triclinic C13H13BrLu2OS (space group P-1) by ML-r2SCAN+rVV10 → splitting of the top two valence bands 0.06 eV
trigonal KInSnCl6 (space group P312) by ML-r2SCAN+rVV10 → splitting of the top two valence bands 1.60 eV
trigonal PrHSeSO6 (space group P3) by ML-r2SCAN+rVV10 → splitting of the top two valence bands 0.05 eV
monoclinic Ba2Mg(OH)6 (space group P21/c) by ML-r2SCAN meta-GGA → splitting of the top two valence bands 0.00 eV
monoclinic SrCdSe2 (space group C2/m) by ML-r2SCAN meta-GGA → splitting of the top two valence bands 0.07 eV
CH6I5KO3 (space group C2/c) by ML-r2SCAN+rVV10 → splitting of the top two valence bands 0.01 eV
rhombohedral RbBi(SO4)2 (space group R-3) by ML-r2SCAN meta-GGA → splitting of the top two valence bands 0.24 eV
Ga4GeO8 (space group C2/m) by ML-r2SCAN meta-GGA → splitting of the top two valence bands 0.15 eV
orthorhombic Lu2Ga2B2O9 (space group Cmm2) by ML-r2SCAN meta-GGA → splitting of the top two valence bands 0.00 eV
monoclinic CsDyH2Cl2F2 (space group P2/c) by ML-r2SCAN meta-GGA → splitting of the top two valence bands 0.00 eV
trigonal LiCaF6 (space group P312) by ML-r2SCAN meta-GGA → splitting of the top two valence bands 0.00 eV
triclinic AlSb2S2Cl4 (space group P-1) by ML-r2SCAN+rVV10 → splitting of the top two valence bands 0.42 eV
orthorhombic Ca5Ga2As6 (space group Pbam) by ML-r2SCAN+rVV10 → splitting of the top two valence bands 0.00 eV
monoclinic NaUNbO6 (space group P21/c) by ML-r2SCAN meta-GGA → splitting of the top two valence bands 0.00 eV
NaP3O8 (space group C2/m) by ML-r2SCAN meta-GGA → splitting of the top two valence bands 0.10 eV
Sr2Sc2O5 (space group Immm) by ML-r2SCAN meta-GGA → splitting of the top two valence bands 0.36 eV